Estimates for ideal, clean interfaces

We ran ML-r2SCAN+rVV10 on HfW$_2$(100) [Fd$\bar{3}$m] on GeS(001) [Pnma] (remark: this method failed a lab check: work of separation) and found that its W$_{sep}$ is 3.27 J/m^2.

We ran ML-r2SCAN+rVV10 on CdTe(110) [F$\bar{4}$3m] on HfGeO$_4$(001) [I4$_1$/a] and found that its W$_{sep}$ is 0.28 J/m^2.

When CuScS$_2$(11$\bar{2}$0) [P3m1] on CdTe(110) [F$\bar{4}$3m] is calculated with ML-r2SCAN+rVV10, the W$_{sep}$ is 0.6 J/m^2.

When Ca$_3$BiN(110) [Pm$\bar{3}$m] on BaBr$_2$(100) [Pnma] is calculated with ML-r2SCAN+rVV10, the W$_{sep}$ is 0.41 J/m^2.